Estimates, from a fitted model

Columns: ML-estimated forbidden gap [electronvolts]; ML-estimated high-frequency dielectric constant
ZnS0.86O0.14 | 3.13 5.1
Mo2 Na1 O8 Y1 | 3.88 3.91
Mg1 Se4 Si1 Tl2 | 1.81 7.4
Mg1 N2 Zn2 | 1.90 6.4
Ca5PN5 | 2.09 4.84
Ba5B3S0.36O8.64F | 4.94 3.01
Ag1 Cs2 Nb1 Te4 | 1.44 5.6
Ag2 Hg1 S4 Sn1 | 1.38 7.1